# Predictions of a model fitted to DFT (not calculations)

ML-r2SCAN+U run on TiV2O4 [P-1, triclinic] finished: enthalpy of formation = -2.66 eV atom⁻¹
ML-r2SCAN run on HfNb deposited on a-SiO2 (remark: a learned potential made the glass) finished: work of separation W_sep without relaxation = 3.03 J/m2